Output of a DFT surrogate for materials that may not exist.

[ML-r²SCAN] BiCdO3 (R3): mass per unit volume = 8.53 g/cc
[ML-r²SCAN] Mg3Ni3Bi (R-3m): C_abs/V of a small sphere in water (400–700 nm) = 18.2 μm²/μm³